The Al_Ga–Ga_Al double antisite in Al₃GaSb₄ in #215 (charge: 0) was studied in ML-r2SCAN+rVV10, where its energy required to interchange two atoms on nearby lattice sites equals -0.05 eV.
monolayer MoSSe (S side down) on In(101) was studied in ML-r2SCAN+rVV10, where its unrelaxed separation energy per unit area equals 0.49 J/m².